These calculated values have been blurred a little, so none is exact

| formula | space group | system | functional | remark | result |
|---|---|---|---|---|---|
| monoclinic HfO2 | P21/c | N atom at an interstitial site beside Ti at a Hf site | approximate HSE06 | Ti_Hf–N_i(-3) can rearrange into a lower defect; a lower state of Ti_Hf–N_i(-4) may be missing; Ti_Hf–N_i can rearrange into a lower defect | -3/-4 charge-state transition energy above the VBM 4.52 eV |
| wurtzite AlN | - | nearest-neighbor pair of zirconium in place of one aluminum atom and a titanium atom occupying an aluminum site | approximate HSE06 | - | energy of the 0/-1 transition above the valence band top 4.65 eV |
| alpha-Al2O3 | R-3c | C in place of one Al atom paired with substitutional F on the O sublattice | approximate HSE06 | C_Al–F_O(-3) has rearranged away from the named sites; C_Al–F_O(-4) can rearrange into a lower defect; C_Al–F_O(-4) has rearranged away from the named sites; C_Al–F_O(-4) may not be converged; C_Al–F_O can rearrange into a lower defect | ε(-3/-4) − E_V 6.97 eV |
| wurtzite GaN | P63mc | complex of the C-on-N substitution and the Sc-on-Ga substitution at nearest-neighbour separation | approximate HSE06 | - | ε(0/-1) above the valence band maximum 0.99 eV |
| 4H-SiC | - | substitutional P on the Si site next to the C monovacancy | approximate HSE06 | - | +1/0 level, VBM-referenced 1.93 eV |
| monoclinic ZrO2 | - | F at an interstitial site in the first coordination shell of the F interstitial | approximate HSE06 | the host may rearrange around F_i–F_i(0) | transition level above valence band (0/-2) 2.53 eV |
| β-Ga2O3 | - | oxygen atom at an interstitial site | approximate HSE06 | - | position of the +1/0 level above the VBM 1.55 eV |
| silicon | - | carbon interstitial beside substitutional tin on the silicon sublattice | approximate HSE06 | - | E(+1/0) − E_VBM 0.13 eV |